{"compound": "Hf2Ta2Fe5Se14", "space_group": "P21", "method": "ML-hybrid DFT (HSE06)", "predicted band gap [eV]": 1.09}